Estimated by a model fitted to DFT

Calculations on a Te–F defect pair (Te_C–F_C) in C (carbon) (Fd-3m) with surrogate HSE06 yield a binding energy (positive if they attract) (F_C(0) + Te_C(+1) → F_C–Te_C(+1)) of 6.13 eV.

Calculations on a Ga–Cu defect pair (Ga_Zn–Cu_Zn) in zinc-blende ZnSe with ML-HSE06 yield a binding energy (positive if they attract) (between neutral defects) of 2.35 eV.

With ML-estimated HSE06, we obtain for Ag on In's site next to Ge on In's site in zinc-blende InP (F-43m) a binding energy (positive if they attract) (Ag_In(-1) + Ge_In(+1) → Ag_In–Ge_In(0)) of 0.4 eV.

Calculations on a Cl–As defect pair (Cl_i–As_B) in hexagonal boron nitride with ML-predicted HSE06 yield a binding energy (positive if they attract) (As_B(0) + Cl_i(-1) → As_B–Cl_i(-1)) of 1.34 eV.

With surrogate HSE06, we obtain for Li on Ga's site next to Te on O's site in beta-Ga2O3 (C2/m) a binding energy (positive if they attract) (Li_Ga(-2) + Te_O(0) → Li_Ga–Te_O(-2)) of 0.63 eV.

Calculations on Sc on Si's site next to Sn on C's site in 4H-SiC (P63mc) with ML-predicted HSE06 yield a binding energy (positive if they attract) (Sc_Si(-1) + Sn_C(0) → Sc_Si–Sn_C(-1)) of 0.02 eV.

With ML-HSE06, we obtain for a Fe–C defect pair (Fe_W–C_S) in 2H-tungsten(IV) sulfide (P6_3/mmc) a binding energy (positive if they attract) (C_S(0) + Fe_W(-2) → C_S–Fe_W(-2)) of 0.13 eV.

With ML-HSE06, we obtain for a Sn–P defect pair (Sn_Si–P_N) in β-trisilicon tetranitride (P6_3/m) a binding energy (positive if they attract) (P_N(0) + Sn_Si(0) → P_N–Sn_Si(0)) of 0.18 eV.

With ML-HSE06, we obtain for the Ru–vacancy pair (v_Ge–Ru_Ge) in germanium-I a binding energy (positive if they attract) (Ru_Ge(0) + v_Ge(-2) → Ru_Ge–v_Ge(-2)) of 2.28 eV.

With surrogate HSE06, we obtain for a Mo–Al defect pair (Mo_In–Al_In) in bixbyite diindium trioxide (Ia-3) a binding energy (positive if they attract) (Fermi level at the host's own trapped hole's level) of -0.1 eV.

Calculations on a vacancy–Ga defect pair (v_Y–Ga_O) in cubic yttrium sesquioxide (Ia-3) with ML-HSE06 yield a binding energy (positive if they attract) (between neutral defects) of 8.2 eV.

Calculations on Be on Ga's site next to interstitial C in zinc-blende GaAs (F-43m) with surrogate HSE06 yield a binding energy (positive if they attract) (Be_Ga(-1) + C_i(+1) → Be_Ga–C_i(0)) of 0.96 eV.

With ML-predicted HSE06, we obtain for a K–Sn defect pair (K_i–Sn_Hf) in monoclinic hafnium(IV) oxide a binding energy (positive if they attract) (Sn_Hf(0) + K_i(+1) → Sn_Hf–K_i(+1)) of 0.22 eV.

With ML-HSE06, we obtain for a Fe–vacancy defect pair (Fe_i–v_Si) in elemental silicon-I a binding energy (positive if they attract) (between neutral defects) of 2.13 eV.

Calculations on In on Ga's site next to Nb on Ga's site in zinc-blende GaP (F-43m) with ML-estimated HSE06 yield a binding energy (positive if they attract) (In_Ga(0) + Nb_Ga(0) → In_Ga–Nb_Ga(0)) of 0.09 eV.

Calculations on a P–F defect pair (P_O–F_O) in MgO (magnesium monoxide) (Fm-3m) with ML-HSE06 yield a binding energy (positive if they attract) (F_O(+1) + P_O(-1) → F_O–P_O(0)) of 0.69 eV.

Calculations on a vacancy–In defect pair (v_O–In_Zr) in ordered Hf0.5Zr0.5O2 (Pc) (an ordered alloy) with ML-predicted HSE06 yield a binding energy (positive if they attract) (In_Zr(-1) + v_O(-2) → In_Zr–v_O(-3)) of 0.9 eV.

With ML-estimated HSE06, we obtain for an O–Ba defect pair (O_i–Ba_Al) in corundum (aluminum(III) oxide) a binding energy (positive if they attract) (Ba_Al(0) + O_i(+1) → Ba_Al–O_i(+1)) of 1.47 eV.

With surrogate HSE06, we obtain for Ge on B's site next to In on B's site in cubic BAs (F-43m) a binding energy (positive if they attract) (Fermi level at the conduction band's bottom) of -0.24 eV.

Calculations on F on S's site next to interstitial S in zinc-blende ZnS (F-43m) with ML-estimated HSE06 yield a binding energy (positive if they attract) (F_S(+1) + S_i(0) → F_S–S_i(+1)) of 1 eV.

With ML-HSE06, we obtain for a vacancy–Al defect pair (v_In–Al_In) in CuAu-type In0.5Ga0.5As (an ordered alloy) a binding energy (positive if they attract) (Al_In(0) + v_In(-2) → Al_In–v_In(-2)) of 0.06 eV.

Calculations on an As–As defect pair (As_N–As_Ga) in wurtzite gallium mononitride with ML-HSE06 yield a binding energy (positive if they attract) (As_Ga(0) + As_N(0) → As_Ga–As_N(0)) of 0.79 eV.

Calculations on the vanadium interstitial neighboring B substituting for Si in alpha-quartz silicon(IV) oxide with ML-predicted HSE06 yield a binding energy (positive if they attract) (B_Si(-1) + vanadium_i(+2) → B_Si–vanadium_i(+1)) of 3.47 eV.

Calculations on a H–Te defect pair (H_i–Te_N) in wurtzite aluminium nitride (P6_3mc) with estimated HSE06 yield a binding energy (positive if they attract) (Te_N(+1) + H_i(+1) → Te_N–H_i(+2)) of -0.05 eV.

With surrogate HSE06, we obtain for Ba on Zr's site next to La on Zr's site in monoclinic ZrO2 (P21/c) a binding energy (positive if they attract) (Ba_Zr(0) + La_Zr(0) → Ba_Zr–La_Zr(0)) of 0.63 eV.

Calculations on a F–B defect pair (F_O–B_In) in InGaZnO4 (indium gallium zinc oxide) (P2/m) (an ordered alloy) with ML-HSE06 yield a binding energy (positive if they attract) (B_In(0) + F_O(+1) → B_In–F_O(+1)) of 0.62 eV.

Calculations on a K–Ta defect pair (K_i–Ta_Cu) in Cu2O (red copper oxide) (Pn-3m) with estimated HSE06 yield a binding energy (positive if they attract) (between neutral defects) of 0.11 eV.

Calculations on Si on O's site next to a vacancy of O in wurtzite BeO (P63mc) with ML-HSE06 yield a binding energy (positive if they attract) (Si_O(0) + v_O(+2) → Si_O–v_O(+2)) of 1.87 eV.

Calculations on a Fe–As defect pair (Fe_i–As_Sn) in rutile tin(IV) oxide (P4_2/mnm) with ML-HSE06 yield a binding energy (positive if they attract) (Fermi level at the valence band's top) of -0.78 eV.

With surrogate HSE06, we obtain for Nb on Sn's site next to a vacancy of Sn in alpha-SnO (P4/nmm) a binding energy (positive if they attract) (Fermi level at mid-gap) of 0.72 eV.

With estimated HSE06, we obtain for a F–Re defect pair (F_i–Re_Ca) in fluorite calcium difluoride a binding energy (positive if they attract) (Re_Ca(-2) + F_i(-1) → Re_Ca–F_i(-3)) of -0.61 eV.

Calculations on Li on Zn's site next to Nb on Zn's site in wurtzite ZnO (P63mc) with surrogate HSE06 yield a binding energy (positive if they attract) (Li_Zn(-1) + Nb_Zn(+1) → Li_Zn–Nb_Zn(0)) of 0.6 eV.